{"compound": "CoRh2Si5", "space_group": "Fmmm", "method": "ML-r²SCAN", "binding energy per atom relative to free atoms (SOC included) [eV atom⁻¹]": 5.26}
{"compound": "La2NiAg2", "space_group": "I4/mmm", "method": "ML-r²SCAN", "binding energy per atom relative to free atoms (SOC included) [eV atom⁻¹]": 3.84}
{"compound": "Ta2PtSi2", "space_group": "C2/m", "method": "ML-r²SCAN", "binding energy per atom relative to free atoms (SOC included) [eV atom⁻¹]": 6.54}
{"compound": "Sr2Ir3GeSn4", "space_group": "P-4m2", "method": "ML-r²SCAN", "binding energy per atom relative to free atoms (SOC included) [eV atom⁻¹]": 4.33}
{"compound": "F2PdCu3Sn4", "space_group": "P-4m2", "method": "ML-r²SCAN", "binding energy per atom relative to free atoms (SOC included) [eV atom⁻¹]": 3.62}
{"compound": "Ra2Er12Al3S7", "space_group": "Pmmm", "method": "ML-r²SCAN", "binding energy per atom relative to free atoms (SOC included) [eV atom⁻¹]": 4.95}
{"compound": "Ti3Nb9TeS3", "space_group": "P3m1", "method": "ML-r2SCAN+rVV10", "binding energy per atom relative to free atoms (SOC included) [eV atom⁻¹]": 5.93}
{"compound": "FeCu6Au2", "space_group": "C2/m", "method": "ML-r²SCAN", "binding energy per atom relative to free atoms (SOC included) [eV atom⁻¹]": 3.88}
{"compound": "La12Zr2Te3N10", "space_group": "P6_3/mmc", "method": "ML-r²SCAN", "binding energy per atom relative to free atoms (SOC included) [eV atom⁻¹]": 5.77}
{"compound": "B6S2Se", "space_group": "C2/m", "method": "ML-r2SCAN+rVV10", "binding energy per atom relative to free atoms (SOC included) [eV atom⁻¹]": 5.48}
{"compound": "BaSb2F12", "space_group": "C2", "method": "ML-r2SCAN+rVV10", "binding energy per atom relative to free atoms (SOC included) [eV atom⁻¹]": 4.14}
{"compound": "Ti4Au3", "space_group": "I4/mmm", "method": "ML-r²SCAN", "binding energy per atom relative to free atoms (SOC included) [eV atom⁻¹]": 4.61}
{"compound": "Ba2Co3CuGe4", "space_group": "P-4m2", "method": "ML-r²SCAN", "binding energy per atom relative to free atoms (SOC included) [eV atom⁻¹]": 3.95}
{"compound": "Sc2Si2Ru", "space_group": "I4/mmm", "method": "ML-r²SCAN", "binding energy per atom relative to free atoms (SOC included) [eV atom⁻¹]": 5.53}
{"compound": "CaGeTe2", "space_group": "P4/nmm", "method": "ML-r2SCAN+rVV10", "binding energy per atom relative to free atoms (SOC included) [eV atom⁻¹]": 3.58}
{"compound": "Mn4Nb2CoW", "space_group": "C2", "method": "ML-r²SCAN", "binding energy per atom relative to free atoms (SOC included) [eV atom⁻¹]": 4.74}
{"compound": "Ca5AlGaSb3P3", "space_group": "R3m", "method": "ML-r2SCAN+rVV10", "binding energy per atom relative to free atoms (SOC included) [eV atom⁻¹]": 3.89}
{"compound": "Ge4Nb2P3S3", "space_group": "R3m", "method": "ML-r²SCAN", "binding energy per atom relative to free atoms (SOC included) [eV atom⁻¹]": 4.42}
{"compound": "Cu6BeRaS8", "space_group": "F-43m", "method": "ML-r²SCAN", "binding energy per atom relative to free atoms (SOC included) [eV atom⁻¹]": 3.84}
{"compound": "CaAg2Sn", "space_group": "Pmmn", "method": "ML-r²SCAN", "binding energy per atom relative to free atoms (SOC included) [eV atom⁻¹]": 3.06}
{"compound": "Sc2Co3Rh", "space_group": "P-1", "method": "ML-r²SCAN", "binding energy per atom relative to free atoms (SOC included) [eV atom⁻¹]": 4.94}
{"compound": "V3Co3Ir6Pd2Pt2", "space_group": "Cmm2", "method": "ML-r²SCAN", "binding energy per atom relative to free atoms (SOC included) [eV atom⁻¹]": 5.61}
{"compound": "Sr2YAu4Al3", "space_group": "P-4m2", "method": "ML-r²SCAN", "binding energy per atom relative to free atoms (SOC included) [eV atom⁻¹]": 3.98}
{"compound": "YMgZnRu4", "space_group": "I4/mmm", "method": "ML-r²SCAN", "binding energy per atom relative to free atoms (SOC included) [eV atom⁻¹]": 4.64}
{"compound": "Co5Ni2Rh", "space_group": "Pmmn", "method": "ML-r²SCAN", "binding energy per atom relative to free atoms (SOC included) [eV atom⁻¹]": 4.71}
{"compound": "Zr2P3GePd2", "space_group": "P3m1", "method": "ML-r²SCAN", "binding energy per atom relative to free atoms (SOC included) [eV atom⁻¹]": 5.06}
{"compound": "La3LuSb4", "space_group": "P2/c", "method": "ML-r2SCAN+rVV10", "binding energy per atom relative to free atoms (SOC included) [eV atom⁻¹]": 4.90}
{"compound": "Hf4Ti2ZnGe2", "space_group": "C2/m", "method": "ML-r²SCAN", "binding energy per atom relative to free atoms (SOC included) [eV atom⁻¹]": 5.19}
{"compound": "Cs2TiTeS2", "space_group": "Cmcm", "method": "ML-r2SCAN+rVV10", "binding energy per atom relative to free atoms (SOC included) [eV atom⁻¹]": 4.00}
{"compound": "MoRe3Os4", "space_group": "P-6m2", "method": "ML-r²SCAN", "binding energy per atom relative to free atoms (SOC included) [eV atom⁻¹]": 7.24}
{"compound": "Sc2Al3ZnTe4", "space_group": "P-4m2", "method": "ML-r²SCAN", "binding energy per atom relative to free atoms (SOC included) [eV atom⁻¹]": 3.42}
{"compound": "Ra4SnSb", "space_group": "I4_1/amd", "method": "ML-r²SCAN", "binding energy per atom relative to free atoms (SOC included) [eV atom⁻¹]": 2.64}